Sc2Sn3Bi6Au3 [P-62m]
functional: ML-r²SCAN+rVV10
cohesive energy with spin-orbit coupling: 3.2 eV/atom